Machine-learning estimates, not calculations

With surrogate HSE06, we obtain for the Sn–Y complex (SnGa–YGa) in cubic GaP an Eb (Sn_Ga^{+1} + Y_Ga^{0} -> (Sn_Ga–Y_Ga)^{+1}, energy released on pairing) of 0 eV.
Calculations on the F–N complex (F_i–N_i) in 4H-SiC with estimated HSE06 (remark: shallow levels aren't counted) yield an ε(0/−1) − Ev of 2.01 eV.
Calculations on Cl on O's site next to Fe on Si's site in HfSiO4 (I41/amd) with ML-predicted HSE06 (remark: shallow levels aren't counted) yield an ε(+3/+2) − Ev of 0.03 eV.
With surrogate HSE06, we obtain for the Cd–N complex (CdSc–NO) in cubic Sc2O3 (Ia-3, No. 206) (remark: shallow levels aren't counted) an ε(+4/+3) − Ev of 0.13 eV.
Calculations on a vacancy of As next to interstitial vanadium (V, which isn't a vacancy) in zinc-blende GaAs (F-43m) with ML-predicted HSE06 (remark: shallow levels aren't counted) yield an ε(0/−1) − Ev of 1.16 eV.
Calculations on the P–Si complex (P_Si–Si_i) in c-Si with ML-predicted HSE06 (remark: shallow levels aren't counted) yield an ε(+3/+1) − Ev of 0.03 eV.
With ML-estimated HSE06, we obtain for the Cd–Fe complex (CdGa–FeGa) in beta-Ga2O3 an Eb (Cd_Ga^{+1} + Fe_Ga^{+1} -> (Cd_Ga–Fe_Ga)^{+2}, energy released on pairing) of 0.08 eV.
Calculations on migration of the Mn_Al–v_Al pair in corundum Al2O3 (charge state -4) with ML-predicted r2SCAN yield a migration barrier of 2.41 eV.
Calculations on Te_i diffusion in rutile TiO2 (charge state +6) with surrogate HSE06 yield a migration barrier of 1.82 eV.
With estimated HSE06, we obtain for Sb on Al's site next to interstitial Be in wurtzite AlN (P63mc) an Eb (Sb_Al^{-2} + Be_i^{0} -> (Sb_Al–Be_i)^{-2}, energy released on pairing) of 1.51 eV.
Calculations on Lu_i diffusion in zincblende AlAs (charge state +3) with ML-predicted HSE06 yield a migration barrier of 1.73 eV.
Calculations on the Cl–Cu complex (ClO–CuGe) in alpha-quartz GeO2 with ML-estimated HSE06 yield an Eb (neutral defects, energy released on pairing) of 5.92 eV.